Learned estimates of DFT results:

With ML-r2SCAN+rVV10, we obtain for CsLuBe<sub>3</sub>Se<sub>4</sub>S (#113) an estimated bandgap of 2.26 eV.

With ML-r2SCAN+U, we obtain for BaTb<sub>2</sub>NiO<sub>5</sub> (#71) (remark: 4f levels left out) an estimated bandgap of 2.67 eV.

With ML-r²SCAN, we obtain for Ge<sub>2</sub>In<sub>2</sub>O<sub>5</sub> (#46) an estimated bandgap of 1.02 eV.

Calculations on C<sub>12</sub>H<sub>22</sub>N<sub>10</sub>O<sub>8</sub> (#2) with ML-r2SCAN+rVV10 yield an estimated bandgap of 3.28 eV.